Machine-learning estimates, not calculations

## Fm3̄m Cu(110) grown on F4̄3m ScAuSn(110)
surrogate r2SCAN+rVV10 results
remark: this method failed a lab check: work of separation
separation work: 2.8 J/m²

## P63/mmc Ti3Al(0001) on R-3m Bi4Se3(0001)
surrogate r2SCAN+rVV10 results
separation work: 2.55 J/m²

## P63/mcm Sc5Ge3(10-10) on P6/mmm YSi2(10-10)
surrogate r2SCAN+rVV10 results
separation work: 2.48 J/m²

## P6₃/mmc Mg(0001) grown on I4/mmm TiGa₃(001)
surrogate r2SCAN+rVV10 results
separation work: 2.07 J/m²

## Pm3̄m Sc₃InN(110) grown on I4/mmm Sr₄As₂O(001)
surrogate r2SCAN+rVV10 results
remark: this method failed a lab check: work of separation
separation work: 1.34 J/m²

## Pnma Pt₂Ge₃(100) grown on I4/mmm Ba₂ZrO₄(110)
surrogate r2SCAN+rVV10 results
remark: this method failed a lab check: work of separation
separation work: 1.24 J/m²

## Cmcm Pd₃S(111) grown on R3̄m PtCoO₂(011̄2)
surrogate r2SCAN+rVV10 results
separation work: 2 J/m²

## Fm3̄m HfN(100) grown on P6̄m2 GaSe(0001)
surrogate r2SCAN+rVV10 results
remark: this method failed a lab check: work of separation
separation work: 1.02 J/m²

## Cmcm ScGe2(010) on I4/mcm RbN3(001)
surrogate r2SCAN+rVV10 results
remark: this method failed a lab check: work of separation
separation work: 0.91 J/m²

## Ta(110) on VN(001) (rock salt structure)
surrogate r2SCAN+rVV10 results
remark: this method has passed no lab check, and failed one on pairs that react
ideal work of separation (W_sep): 3.28 J/m²

## Fm-3m Au(100) on Pa-3 PtP2(100)
surrogate r2SCAN+rVV10 results
remark: this method failed a lab check: work of separation
separation work: 2.33 J/m²

## Pm3̄m PrB₆(111) grown on P4₂/mnm MoO₂(101)
surrogate r2SCAN+rVV10 results
separation work: 2.13 J/m²

## Cmcm SnSe(111) grown on R3̄m CuRhO₂(011̄2)
surrogate r2SCAN+rVV10 results
separation work: 1.38 J/m²

## P6₃/mcm Nb₅N₆(101̄2) grown on R3̄c Ni₃C(011̄2)
surrogate r2SCAN+rVV10 results
separation work: 2.95 J/m²

## Pca21 ZrO2(100) on Cmcm MgTi2O5(001)
surrogate r2SCAN+rVV10 results
separation work: 1.31 J/m²

## Fm3̄m K₂Se(110) grown on F4̄3m GaAs(100)
surrogate r2SCAN+rVV10 results
separation work: 0.64 J/m²

## Immm Ti₃B₄(001) grown on P6₃/mmc K₃Sb(0001)
surrogate r2SCAN+rVV10 results
remark: this method failed a lab check: work of separation
separation work: 0.74 J/m²

## Pm3̄m ZrRu(110) grown on Pm3̄m HoMg(110)
surrogate r2SCAN+rVV10 results
separation work: 3 J/m²

## Fddd TiGe₂(010) grown on R3̄m Bi(0001)
surrogate r2SCAN+rVV10 results
separation work: 0.67 J/m²

## Fm-3m Cu(100) on C2/m In2Ge2O7(110)
surrogate r2SCAN+rVV10 results
remark: this method failed a lab check: work of separation
separation work: 1.51 J/m²

## Fm3̄m Co₂MnAl(100) grown on Pm3̄m CuAu₃(100)
surrogate r2SCAN+rVV10 results
separation work: 4.03 J/m²

## P6/mmm MgB₂(101̄0) grown on P6₃/mcm Mn₅Ge₃(101̄0)
surrogate r2SCAN+rVV10 results
separation work: 2.81 J/m²

## Pm3̄m KTaO₃(110) grown on Pnma Sr₃GeO(100)
surrogate r2SCAN+rVV10 results
separation work: 1.16 J/m²

## Fm3̄m Au(100) grown on Fm3̄m AcH₂(111)
surrogate r2SCAN+rVV10 results
separation work: 2.32 J/m²

## Fd-3m HfMo2(110) on P4/nmm ZrS(001)
surrogate r2SCAN+rVV10 results
separation work: 2.3 J/m²

## Pm3̄m PdCu₃(100) grown on I4/mcm Fe₂B(001)
surrogate r2SCAN+rVV10 results
separation work: 4.51 J/m²

## P63mc BeO(10-10) on Pnma GeSe(100)
surrogate r2SCAN+rVV10 results
separation work: 0.39 J/m²

## P63/mmc Hf(10-10) on Immm LiC(101)
surrogate r2SCAN+rVV10 results
remark: this method failed a lab check: work of separation
separation work: 1.75 J/m²

## P6/mmm TaB₂(101̄1) grown on Cmcm YGe(010)
surrogate r2SCAN+rVV10 results
separation work: 2.69 J/m²

## Cmcm ScGe(001) grown on Fm3̄m Ac(111)
surrogate r2SCAN+rVV10 results
separation work: 1.86 J/m²

## Pm3̄m PdCu₃(100) grown on P4₂/nmc ZrO₂(100)
surrogate r2SCAN+rVV10 results
remark: this method failed a lab check: work of separation
separation work: 1.46 J/m²

## Im3̄m Li(110) grown on P4₂/mnm SnO₂(100)
surrogate r2SCAN+rVV10 results
remark: this method failed a lab check: work of separation
separation work: 2.96 J/m²